Task: estimate the ML-r2SCAN+U result for the (11-20) surface of AlMo3O7(OH) in P63mc.
Answer: ionization potential 5.6 eV

Task: estimate the ML-r2SCAN result for the orthorhombic Ni₂SiO₄(001) surface in No. 70.
Answer: ionization potential 6.3 eV

Q: What does ML-r2SCAN give for the cubic LiInAl₄S₈(111) surface in No. 216?
A: The ionization potential is 5.6 eV.

Task: estimate the ML-r2SCAN+rVV10 result for the rhombohedral ScInS₃(11-20) surface in No. 160.
Answer: ionization potential 6.1 eV

Task: estimate the ML-r2SCAN+rVV10 result for the triclinic Se₆H₁₈B₁₀O₂(001) surface in No. 2.
Answer: ionization potential 6.2 eV

Task: estimate the ML-r2SCAN result for the orthorhombic AlPO₄(110) surface in No. 62.
Answer: ionization potential 8.1 eV

Task: estimate the ML-r2SCAN+rVV10 result for the (10-11) surface of La3BiS6 in R-3.
Answer: ionization potential 5.3 eV

Q: What does ML-r2SCAN give for the monoclinic Na₂GeIrO₆(11-1) surface in No. 14?
A: The ionization potential is 5.6 eV.

Q: What does ML-r2SCAN give for the monoclinic Y₅Ru₂O₁₂(11-2) surface in No. 12?
A: The ionization potential is 5.1 eV.

Q: What does ML-r2SCAN give for the monoclinic FrMgBTe₃(010) surface in No. 8?
A: The ionization potential is 4.8 eV.

Q: What does ML-r2SCAN+rVV10 give for the tetragonal Li₃NbSe₄(110) surface in No. 141?
A: The ionization potential is 5.7 eV.

Q: What does ML-r2SCAN+rVV10 give for the tetragonal LaSbO₄(100) surface in No. 141?
A: The ionization potential is 7.2 eV.

Q: What does ML-r2SCAN+rVV10 give for the monoclinic Y₂ZnGeO₆(010) surface in No. 15?
A: The ionization potential is 6.6 eV.

Q: What does ML-r2SCAN give for the (101) surface of Cu3Mg2O5 in Immm?
A: The ionization potential is 4.7 eV.

Q: What does ML-r2SCAN give for the orthorhombic LiSc(CN₂)₂(111) surface in No. 60?
A: The ionization potential is 5.8 eV.

Task: estimate the ML-r2SCAN+rVV10 result for the orthorhombic K₃Al₈CdSi₄As₇(010) surface in No. 64.
Answer: ionization potential 2.0 eV

Q: What does ML-r2SCAN give for the (110) surface of Pb3MoO6 in C2/c?
A: The ionization potential is 5.4 eV.

Q: What does ML-r2SCAN+rVV10 give for the monoclinic RuSiO₆(20-1) surface in No. 5?
A: The ionization potential is 8.2 eV.

Q: What does ML-r2SCAN+rVV10 give for the (100) surface of In2TeS5 in P21/m?
A: The ionization potential is 6.2 eV.

Q: What does ML-r2SCAN+rVV10 give for the (211) surface plane of cubic (SF₃)(BF₄) in No. 195?
A: The ionization potential is 9.1 eV.

Q: What does ML-r2SCAN+rVV10 give for the rhombohedral Ba₂AsI(01-12) surface in No. 166?
A: The ionization potential is 3.3 eV.

Task: estimate the ML-r2SCAN+rVV10 result for the (010) surface of Ba2ZnO3 in C2/c.
Answer: ionization potential 2.9 eV

Task: estimate the ML-r2SCAN+rVV10 result for the orthorhombic KFrSe(100) surface in No. 62.
Answer: ionization potential 2.6 eV

Task: estimate the ML-r2SCAN result for the trigonal K₂HfF₆(0001) surface in No. 164.
Answer: ionization potential 8.5 eV

Task: estimate the ML-r2SCAN result for the monoclinic LuBiF₆(010) surface in No. 11.
Answer: ionization potential 8.4 eV

Q: What does ML-r2SCAN give for the (110) surface of SrGe2O5 in Cmce?
A: The ionization potential is 6.6 eV.

Task: estimate the ML-r2SCAN result for the (20-21) surface of AlGa3Sb3As in P63mc.
Answer: ionization potential 4.9 eV

Task: estimate the ML-r2SCAN result for the (110) surface of CaZnClF3 in Cmc21.
Answer: ionization potential 7.7 eV

Q: What does ML-PBEsol give for the monoclinic Ag₂Cd₂GaV₃O₁₂(010) surface in No. 9?
A: The ionization potential is 6.4 eV.

Q: What does ML-r2SCAN give for the tetragonal Na₄Gd₄UMn₄O₁₉(110) surface in No. 79?
A: The ionization potential is 4.7 eV.

Q: What does ML-r2SCAN+rVV10 give for the rhombohedral Bi₆MnTe₁₀(0001) surface in No. 166?
A: The ionization potential is 5.3 eV.

Q: What does ML-r2SCAN give for the monoclinic Te₂Sn₂O₇(101) surface in No. 4?
A: The ionization potential is 5.8 eV.